Surrogate-model predictions

Crystal & Theory & Remark & Work of separation W$_{sep}$ [J/m2] \\
\hline
Fm-3m PbSe(110) on Pnma GeS(001) & ML-r2SCAN+rVV10 & - & 0.37 \\
Fm-3m VH2(110) on P4/mmm PdHg(111) & ML-r2SCAN+rVV10 & - & 2.3 \\
Ta(110)/MoSi$_{2}$(110) (molybdenum disilicide structure) & ML-r2SCAN+rVV10 & this method has passed no lab check, and failed one on pairs that react & 4.73 \\
Fm-3m ScN(100) on R-3m BaSiF6(10-10) & ML-r2SCAN+rVV10 & - & 0.5 \\
Hf$_{2}$Ge(101)/Ni$_{3}$P(110) junction & ML-r2SCAN+rVV10 & - & 3.29 \\
BP(100)/CeO$_{2}$(111) junction & ML-r2SCAN+rVV10 & - & 2.62 \\
P63/mmc Tm(0001) on P4/mmm PdHg(110) & ML-r2SCAN+rVV10 & - & 3.15 \\
ZrB$_{2}$(10-11)/PbTe(110) junction & ML-r2SCAN+rVV10 & this method failed a lab check: work of separation & 1.4 \\